Compound  Theory  Remark  Work of separation [J/m²]
P42/mnm MoO2(100) on P63/mmc VAs2(0001), fit 2  ML-r2SCAN+rVV10  this method failed a lab check  1.75
Mo3B2(100)/zirconium silicate (100)  ML-r2SCAN+rVV10  this method failed a lab check  1.70
GST124(0001)/scandium trialuminide (111)  ML-r2SCAN+rVV10  this method failed a lab check  0.74
potassium bromide (100)/Bi2GeO5(110)  ML-r2SCAN+rVV10  this method failed a lab check  0.38
Pnma CaMnO3(001) on Pnma BaCeO3(001)  ML-r2SCAN+rVV10  this method failed a lab check  2.69
P-6m2 MoC(10-10) on Pnma YScO3(001)  ML-r2SCAN+rVV10  this method failed a lab check  2.07
lutetium titanate (110)/strontium fluoride (111)  ML-r2SCAN+rVV10  this method failed a lab check  0.82
zinc aluminate (111)/aluminum phosphide (110)  ML-r2SCAN+rVV10  this method failed a lab check  2.08
V2GaC(0001)/indium arsenide (110)  ML-r2SCAN+rVV10  this method failed a lab check  2.83
yttrium oxide (110)/hafnium disulfide (0001)  ML-r2SCAN+rVV10  this method failed a lab check  0.43
barium metasilicate (001)/lithium peroxide (10-12)  ML-r2SCAN+rVV10  this method failed a lab check  1.03
Ti6O(0001)/rhombohedral molybdenum disulfide (0001)  ML-r2SCAN+rVV10  this method failed a lab check  2.30
Pa-3 RuTe2(100) on R-3m KLaO2(0001)  ML-r2SCAN+rVV10  this method failed a lab check  0.34
Ba2BiSbO6(01-12)/InGaAs2(100) [zincblende (110)]  ML-r2SCAN+rVV10  this method failed a lab check  0.79
bismuth oxytelluride (101)/MgP2(100) (Pna2_1)  ML-r2SCAN+rVV10  this method failed a lab check  0.81
V2GaC(0001)/antimony telluride (0001)  ML-r2SCAN+rVV10  this method failed a lab check  2.30
neodymium gallate (001)/ThNiSn(110)  ML-r2SCAN+rVV10  this method failed a lab check  2.06
rhombohedral alumina(0001)/palladium(111)  ML-r2SCAN+rVV10  this method failed a lab check  1.60
potassium hexachloropalladate(IV) (111)/rubidium hexachlorotellurate (100)  ML-r2SCAN+rVV10  this method failed a lab check  0.25
gallium phosphide (110)/yttrium orthovanadate (100)  ML-r2SCAN+rVV10  this method failed a lab check  0.69
Pnma PtSi(101) on Pm-3m TiIr3(111)  ML-r2SCAN+rVV10  this method failed a lab check  4.07
praseodymium oxyiodide (001)/silver molybdate (110)  ML-r2SCAN+rVV10  this method failed a lab check  0.33
sodium pentasulfide (011)/barium stannate (110), lattice match 3  ML-r2SCAN+rVV10  this method failed a lab check  0.67
cesium dichloroiodide (01-12)/zinc telluride (110)  ML-r2SCAN+rVV10  this method failed a lab check  0.27
beryllium sulfide (110)/barium zincate (10-12), lattice match 2  ML-r2SCAN+rVV10  this method failed a lab check  1.43
Pnnm FeP2(010) on P312 SrGeTeO6(11-20)  ML-r2SCAN+rVV10  this method failed a lab check  1.98
aluminum fluoride (11-20)/titanium carbide (100)  ML-r2SCAN+rVV10  this method failed a lab check  0.70
P63/mmc C(0001) on Ia-3 Lu2O3(100)  ML-r2SCAN+rVV10  this method failed a lab check  0.49
Fm-3m SrS(100) on P-43m Cu3NbSe4(100)  ML-r2SCAN+rVV10  this method failed a lab check  0.90
magnesium silicon nitride (010)/calcium peroxide (001)  ML-r2SCAN+rVV10  this method failed a lab check  1.09
Pd2Ge(10-10)/lanthanum oxytelluride (101)  ML-r2SCAN+rVV10  this method failed a lab check  1.12
zinc selenide (110)/ruthenium(0001), lattice match 4  ML-r2SCAN+rVV10  this method failed a lab check  2.02